A fitted model's guesses for known or invented materials

When K3TlMo2O8 (P-3m1) is calculated with ML-r²SCAN, the hole mass (along c) is 2.96 m_e. We ran ML-vdW-DF-cx on Hg2Cd (R3m) and found that its density is 12.0 g/cm³. We ran ML-r²SCAN shifted to the HSE06 gap on TiGe2WO9 (I4/m) and found that its direct absorption at 589 nm is 0.0 per μm. We ran ML-r²SCAN on Ba2Bi2O5 (P21/c) and found that its strongest infrared line is 219 cm-1.